According to ML-r2SCAN with HSE06 band edges, a PtIn2/3C-SiC(001) stack (remark: this method failed a lab check) has a Φ_Bn of 0.77 eV.
At the ML-r2SCAN with HSE06 band edges level, a RuB2/CdSe(000-1) stack (remark: this method failed a lab check) shows a Φ_Bn of -0.05 eV.